Estimates for ideal, clean interfaces

formula, theory, remark, ideal work of separation [J/m²]
Fm-3m Al(100) on R-3m CsICl2(11-20), surrogate r2SCAN+rVV10, this method failed a lab check: work of separation, 0.46